{"compound": "Fm-3m KF(100) on P63mc ZnO(11-20)", "method": "ML-r2SCAN+rVV10 with HSE06 band edges", "valence band step from ZnO to KF [eV]": -3.21}
{"compound": "Fm-3m RbH(110) on P63/mmc WSe2(0001)", "method": "ML-r2SCAN+rVV10 with HSE06 band edges", "valence band step from WSe₂ to RbH [eV]": 0.37}
{"compound": "Sr₃P₂O₈ (0001) deposited on PtP₂ (110)", "method": "ML-r2SCAN+rVV10 with HSE06 band edges", "valence band step from PtP₂ to Sr₃P₂O₈ [eV]": -1.42}
{"compound": "KAgO (110) deposited on CuInSe₂ (110), coincidence cell 3", "method": "ML-r2SCAN+rVV10 with HSE06 band edges", "valence band step from CuInSe₂ to KAgO [eV]": -0.94}
{"compound": "P63/mmc MoTe2(0001) on P63/mmc MoSe2(0001)", "method": "ML-r2SCAN+rVV10 with HSE06 band edges", "valence band step from MoSe₂ to MoTe₂ [eV]": 0.16}
{"compound": "Fm-3m K2O(111) on Fm-3m TbN(100)", "method": "ML-r2SCAN+rVV10 with HSE06 band edges", "remark": "4f levels left out", "valence band step from TbN to K₂O [eV]": -0.65}
{"compound": "BiOF (001) deposited on Na₂S (111)", "method": "ML-r2SCAN+rVV10 with HSE06 band edges", "valence band step from Na₂S to BiOF [eV]": -2.24}
{"compound": "rhombohedral GeTe (11-20) deposited on InSe (0001) (P6₃/mmc)", "method": "ML-r2SCAN+rVV10 with HSE06 band edges", "valence band step from InSe to GeTe [eV]": 0.96}
{"compound": "Ag₃AsS₃ (11-20) deposited on GeS (001)", "method": "ML-r2SCAN+rVV10 with HSE06 band edges", "valence band step from GeS to Ag₃AsS₃ [eV]": 0.01}
{"compound": "cubic GaN (110) deposited on Bi₂Sn₂O₇ (110)", "method": "ML-r2SCAN+rVV10 with HSE06 band edges", "valence band step from Bi₂Sn₂O₇ to GaN [eV]": 0.79}
{"compound": "SrF₂ (110) deposited on InGaN₂ (100) [wurtzite (11-20)]", "method": "ML-r2SCAN+rVV10 with HSE06 band edges", "valence band step from InGaN₂ to SrF₂ [eV]": -4.62}
{"compound": "SrHCl (001) deposited on HfPdSn (100)", "method": "ML-r2SCAN+rVV10 with HSE06 band edges", "valence band step from HfPdSn to SrHCl [eV]": -3.40}
{"compound": "LaOS (201) deposited on WSe₂ (0001)", "method": "ML-r2SCAN+rVV10 with HSE06 band edges", "valence band step from WSe₂ to LaOS [eV]": 0.37}
{"compound": "LiF (100) deposited on Ba₃TiS₅ (001)", "method": "ML-r2SCAN+rVV10 with HSE06 band edges", "valence band step from Ba₃TiS₅ to LiF [eV]": -5.64}
{"compound": "cubic C (100) deposited on Bi₂Se₃ (0001), coincidence cell 2", "method": "ML-r2SCAN+rVV10 with HSE06 band edges", "valence band step from Bi₂Se₃ to C [eV]": -0.72}
{"compound": "BiInO₃ (110) deposited on GaSb (110)", "method": "ML-r2SCAN+rVV10 with HSE06 band edges", "valence band step from GaSb to BiInO₃ [eV]": -2.37}
{"compound": "AlInN₂ (100) [wurtzite (11-20)] deposited on CuAlS₂ (110)", "method": "ML-r2SCAN+rVV10 with HSE06 band edges", "valence band step from CuAlS₂ to AlInN₂ [eV]": -0.59}
{"compound": "BaMg₂Bi₂ (10-11) deposited on Si (111)", "method": "ML-r2SCAN+rVV10 with HSE06 band edges", "valence band step from Si to BaMg₂Bi₂ [eV]": 0.36}
{"compound": "P-3m1 BaMg2Bi2(0001) on I-42m Ag2BaGeS4(001)", "method": "ML-r2SCAN+rVV10 with HSE06 band edges", "valence band step from Ag₂BaGeS₄ to BaMg₂Bi₂ [eV]": 1.39}
{"compound": "Ca₂ZnN₂ (001) deposited on Sr₃Ti₂O₇ (001)", "method": "ML-r2SCAN+rVV10 with HSE06 band edges", "valence band step from Sr₃Ti₂O₇ to Ca₂ZnN₂ [eV]": 2.20}
{"compound": "CuAlSe₂ (110) deposited on InSb (110)", "method": "ML-r2SCAN+rVV10 with HSE06 band edges", "valence band step from InSb to CuAlSe₂ [eV]": -0.84}
{"compound": "KF (100) deposited on hexagonal MoTe₂ (0001), coincidence cell 2", "method": "ML-r2SCAN+rVV10 with HSE06 band edges", "valence band step from MoTe₂ to KF [eV]": -2.98}
{"compound": "Cu₃NbSe₄ (110) deposited on LaN (100)", "method": "ML-r2SCAN+rVV10 with HSE06 band edges", "valence band step from LaN to Cu₃NbSe₄ [eV]": -0.76}
{"compound": "P-4m2 AlGaAs2(112) [zincblende (110)] on Pnma Ca2Si(011)", "method": "ML-r2SCAN+rVV10 with HSE06 band edges", "valence band step from Ca₂Si to AlGaAs₂ [eV]": -0.82}
{"compound": "Fm-3m Li2S(111) on P-1 Te3SeO8(001)", "method": "ML-r2SCAN+rVV10 with HSE06 band edges", "valence band step from Te₃SeO₈ to Li₂S [eV]": 1.57}
{"compound": "PbSe (110) deposited on HoNiSb (110)", "method": "ML-r2SCAN+rVV10 with HSE06 band edges", "remark": "4f levels left out", "valence band step from HoNiSb to PbSe [eV]": -0.68}
{"compound": "ZnTe (110) deposited on PbZrO₃ (011)", "method": "ML-r2SCAN+rVV10 with HSE06 band edges", "valence band step from PbZrO₃ to ZnTe [eV]": 1.77}
{"compound": "MgF₂ (101) deposited on MgSiAs₂ (101)", "method": "ML-r2SCAN+rVV10 with HSE06 band edges", "valence band step from MgSiAs₂ to MgF₂ [eV]": -5.89}
{"compound": "LiI (100) deposited on CuGaSe₂ (101)", "method": "ML-r2SCAN+rVV10 with HSE06 band edges", "valence band step from CuGaSe₂ to LiI [eV]": -1.18}
{"compound": "CaMg₂As₂ (0001) deposited on AgGaS₂ (101)", "method": "ML-r2SCAN+rVV10 with HSE06 band edges", "valence band step from AgGaS₂ to CaMg₂As₂ [eV]": 1.00}
{"compound": "perovskite CaSnO₃ (001) deposited on Ca₃SnO (110)", "method": "ML-r2SCAN+rVV10 with HSE06 band edges", "valence band step from Ca₃SnO to CaSnO₃ [eV]": -4.38}
{"compound": "PdSe₂ (001) deposited on rhombohedral MoS₂ (0001)", "method": "ML-r2SCAN+rVV10 with HSE06 band edges", "valence band step from MoS₂ to PdSe₂ [eV]": 0.52}